We used a machine-learned model to estimate what the named method would give for every value below; these are not calculations or measurements. Some random noise has been added.

The entry for Re-ended rhenium diboride-type ReB2(0001) coated with Sb(0001), with 9.5e14 Al atoms per square centimetre at the boundary (remark: not checked against measurements) records the ML-predicted r2SCAN impurity-modified work of separation as 1.3 J/m².
Turning to the Ba(110)/calcium hexaboride-type LaB6(111) interface after the addition of F at an areal density of 3.4 nm^-2 (remark: this method has passed no lab check, and failed one on pairs that react), the ML-predicted r2SCAN+rVV10 relaxed work of adhesion amounts to 1.1 J/m2.
ML-predicted r2SCAN puts the film-substrate work of separation (including relaxation, with the impurity remaining on the surface where it is more stable) for Ag(111) deposited over Al at 11.6 atoms per nm² on pseudobrookite-type Ta3N5(011) (remark: not checked against measurements) at 1.52 J/m².
Density functional theory with ML-predicted r2SCAN+rVV10 puts the work of adhesion (energy per area to part the interface into relaxed surfaces, leaving the impurity where the energy is lower) for the interface between Cd(0001) and LiTaO3(11-20) (lithium niobate structure) containing F at an areal density of 6.2 nm^-2 (remark: this method failed a lab check: a work of adhesion's change between two substrates) at about 1.13 J/m².
Here the relaxed separation energy per unit area for the Sn(100)/HfGeO4(001) (scheelite structure) junction incorporating 1.1e15 atoms/cm² of Cl (remark: this method failed a lab check: a work of adhesion's change between two substrates) is given by ML-predicted r2SCAN+rVV10 as about 0.27 J/m².
ML-predicted r2SCAN+rVV10 predicts the relaxed separation work (lower of the values for leaving the impurity on the film or on the substrate) for the Au(001)/MnP-type NiGe(011) boundary decorated with an amount of H equivalent to 0.43 ML (remark: this method has passed no lab check, and failed one on pairs that react) to be 1.94 J/m².
Here the relaxed film-substrate work of separation for an overlayer of CuAu(101) on SiC(11-20) (4H structure) with 6.5e14 atoms/cm² of H at the buried interface (remark: this method failed its lab check) is given by ML-predicted r2SCAN+rVV10 as 1.41 J/m2.
ML-predicted r2SCAN | the Cr(110)/N-ended Ti3AlN(001) (antiperovskite structure) interface with 9.9e14 Cl atoms per square centimetre (remark: not checked against measurements) | relaxed work of separation (impurity left on the energetically preferred surface) | about 0.79 J/m2
The predicted relaxed work of adhesion for the Fe(110)-on-Sn-ended Zr2SnC(0001) (211 MAX structure) interface carrying 0.79 ML of N (remark: this method has passed no lab check, and failed one on pairs that react), using ML-predicted r2SCAN+rVV10, is 0.6 J/m2.
We report the ML-predicted r2SCAN+rVV10 relaxed adhesion energy (work per area to split the interface, minimized over which surface keeps the impurity) for the TiAl(101)/olivine-type BeAl2O4(101) interface after the addition of 7.1e14 atoms/cm² of Cr (remark: this method failed a lab check: a work of adhesion's change between two substrates) as 1.6 J/m2.
